Output of a DFT surrogate for known or invented materials (not simulated directly)

Ge37S33In23Te7 glass by ML-r2SCAN meta-GGA (remark: a learned potential made the glass) => static dielectric constant 27.1
MgPd2Pb (Fm-3m) by ML-r2SCAN meta-GGA => heat of formation -0.48 eV atom⁻¹
C6H12N2O3 (P-1), C vacancy by ML-DD-RSH-CAM (remark: further charges may be stable) => donor level (+/0) above Ev 2.14 eV
Na2ReOBr5 (I4mm) by ML-r2SCAN+rVV10 => heat of formation -1.19 eV atom⁻¹
RuB2 on top of Ge(001) by ML-r2SCAN with HSE06 band edges (remark: this method failed a lab check) => electron Schottky barrier 0.58 eV
ScCu2Ga on top of c-BN(110) by ML-r2SCAN meta-GGA => energy per unit interface area 2.84 J m-2
amorphous Al57Si43 oxynitride with 54% N by ML-r2SCAN+rVV10 (remark: a learned potential made the glass) => ΔE_form -2.03 eV atom⁻¹
La2Gd4Sn3Pb3O21 (P2/c) by ML-r2SCAN meta-GGA => heat of formation -2.51 eV atom⁻¹